The following values are all machine-learning estimates of the named functional's results, rather than calculations or measurements. Some random noise has been added.

Property: defect-pair binding energy; system: a substitutional Nb atom with the Au_i defect as its nearest neighbour in Si (remark: all defects neutral); ML-HSE06 value: 3.38 eV.
Using ML-HSE06, we find that the defect-defect binding energy for the nearest-neighbour pair of substitutional Zn on the Si site and Sn occupying one Ge site in SiGe, ordered as zinc blende (the real alloy is random) (remark: all defects neutral) is about 0.3 eV.
For a system consisting of Se on the Ge sublattice adjacent to an extra H atom between lattice sites in germanium, the ML-HSE06 defect binding energy (pair and separate parts all uncharged, positive means bound) is 1.6 eV.
Entry for the nearest-neighbour configuration of the Mg-on-Si substitution and the Mn interstitial in SiGe: ML-HSE06 neutral-pair binding energy = 1.9 eV.
ML-HSE06 puts the defect-defect binding energy for a single vacancy in the first coordination shell of substitutional Zn on the Ge site in Ge (Fd-3m) (remark: all defects neutral) at 0.84 eV.
Within the ML-HSE06 approximation, the binding energy (drop in energy from two distant neutral defects to one neutral pair) for Au on a host lattice site and the Se-on-Ge substitution on neighbouring sites in germanium takes the value 1.7 eV.
